# Output of a DFT surrogate for real and hypothetical materials

monoclinic KNb₅Te₈ (C2/m) by ML-r2SCAN => shear modulus 27.7 GPa
cubic ZnCo₂S₄ (Fd3̄m), (311) surface plane, from the bulk band edges by ML-r2SCAN+rVV10 => ionization potential (IP) 5.92 eV